Estimates, from a fitted model

Columns: ML-estimated fundamental gap [eV]; ML-estimated atomic volume Ω [Å³/atom]
K<sub>2</sub>Ti<sub>0.98</sub>Nb<sub>0.02</sub>Cu<sub>2</sub>S<sub>4</sub> [P4<sub>2</sub>/mcm], 2.09 22
Lu<sub>0.26</sub>La<sub>0.74</sub>VO<sub>4</sub>, 3.37 14.0
PdCl2O6, 2.38 14.7
Na<sub>0.2</sub>Li<sub>0.8</sub>BiO<sub>2</sub>, 2.80 14.5
Zn<sub>0.15</sub>Ca<sub>2.85</sub>WO<sub>6</sub>, 3.75 12.7
SrCu<sub>4</sub>O<sub>2.4</sub>Se<sub>0.6</sub>, 1.60 14.3
Rb<sub>0.2</sub>K<sub>0.8</sub>NaErTaO<sub>5</sub>, 4.69 14.8
Cs3TiMn2In3Se12, 1.56 32
CsFHgO<sub>3</sub>Pb, 2.33 19.0
Te<sub>1.02</sub>WSe<sub>0.98</sub> [P-6m2], 1.19 23
HfAs<sub>2</sub>S<sub>5</sub>, 1.86 23
Ga<sub>0.6</sub>V<sub>0.4</sub>CuSe<sub>2</sub>, 1.27 21
As<sub>0.8</sub>ZnSi<sub>0.2</sub>, 1.27 20
NaCu<sub>2.55</sub>Ag<sub>0.45</sub>TiSe<sub>4</sub>, 1.67 22
K<sub>2</sub>MnFe<sub>10</sub>O<sub>18</sub>, 1.77 11.9
AgScSe<sub>2</sub>, 1.35 22
Ba2NiO2Br2, 2.69 22
KSbSe<sub>6</sub>, 1.62 29
Al4SnSe0.56S6.44, 3.21 23
RbMn(SO<sub>4</sub>)<sub>2</sub>, 2.76 14.1
Ir<sub>0.35</sub>Sn<sub>0.65</sub>O<sub>2</sub> [P4<sub>2</sub>/mnm], 1.29 11.6
Mo<sub>0.94</sub>La<sub>0.06</sub>S<sub>2</sub>, 1.65 18.2
La0.9Bi1.1S3, 0.97 25
CsFePbO4, 1.96 18.9